Calculated results with some random noise added

crystal, symmetry, case, theory, "binding energy, neutral complex from neutral partners [eV]"
4H-SiC, P63mc, substitutional F on the C site paired with substitutional Sc on the Si site at nearest-neighbour distance, approximate HSE06, 4.12